Predictions of a model fitted to DFT for real and hypothetical materials:

SrAg₂ZrF₈ (Pmmm) (300 K) was studied in ML-r²SCAN, where its monoisotopic lattice thermal conductivity equals 1.46 W m-1 K-1.
Be₃VN₃ (P6̄m2) was studied in ML-r²SCAN, where its Tr(κL)/3 of the isotopically pure material at room temperature (BTE, r2SCAN functional) equals 54 W m-1 K-1.
Within ML-r²SCAN, SrCd(SO₄)₂ (P3̄) is found to have a Tr(κL)/3 of the isotopically pure material at room temperature (BTE, r2SCAN functional) of 1.04 W m-1 K-1.
Ba3AcSb3 (C2/m) (at 300 K) was studied in ML-r²SCAN+rVV10, where its monoisotopic lattice thermal conductivity equals 0.91 W m-1 K-1.
CuAg₂PS₄ (P1) (300 K) was studied in ML-r²SCAN, where its monoisotopic lattice thermal conductivity equals 0.49 W m-1 K-1.
Li₃Ca₃AlP₄ (P6₃mc) (300 K) was studied in ML-r²SCAN, where its monoisotopic lattice thermal conductivity equals 2.86 W m-1 K-1.
Within ML-r²SCAN+rVV10, Sc₆Te₂Se₅S₂ (Fdd2) (temperature: 300) is found to have a Tr(κL)/3 of the isotopically pure material at room temperature (BTE, r2SCAN functional) of 2.97 W m-1 K-1.
Mg4SiGeO8 (Fd-3m) (temperature: 300) was studied in ML-r²SCAN, where its Tr(κL)/3 of the isotopically pure material at room temperature (BTE, r2SCAN functional) equals 24.4 W m-1 K-1.
Within ML-r²SCAN+U, BaLiMn₃CrF₁₂ (P1) (300 K) is found to have a monoisotopic lattice thermal conductivity of 1.27 W m-1 K-1.
Within ML-r²SCAN+rVV10, C₁₇H₂₁N (P1̄) (300 K) is found to have a monoisotopic lattice thermal conductivity of 1.61 W m-1 K-1.
MgScNH2 (P3m1) was studied in ML-r²SCAN, where its Tr(κL)/3 of the isotopically pure material at room temperature (BTE, r2SCAN functional) equals 12.5 W m-1 K-1.
Be₂Cd₂Te₃Pb₃S₄ (R3̄) was studied in ML-r²SCAN, where its Tr(κL)/3 of the isotopically pure material at room temperature (BTE, r2SCAN functional) equals 0.71 W m-1 K-1.
Within ML-r²SCAN+U, MgFeF₄ (Cmmm) (300 K) is found to have a monoisotopic lattice thermal conductivity of 10.6 W m-1 K-1.
Cs₂KPuF₆ (Fm3̄m) (300 K) was studied in ML-r²SCAN, where its monoisotopic lattice thermal conductivity equals 0.94 W m-1 K-1.
Ba₂MgP₂ (Ibam) was studied in ML-r²SCAN+rVV10, where its Tr(κL)/3 of the isotopically pure material at room temperature (BTE, r2SCAN functional) equals 2.04 W m-1 K-1.
TiSi8C9 (I-4m2) (temperature: 300) was studied in ML-r²SCAN, where its Tr(κL)/3 of the isotopically pure material at room temperature (BTE, r2SCAN functional) equals 216 W m-1 K-1.